Al3Ca3O14RuV2 (10-10) surface (space group P321), from the bulk band edges by ML-DFT-HSE06 → ionization potential 6.9 eV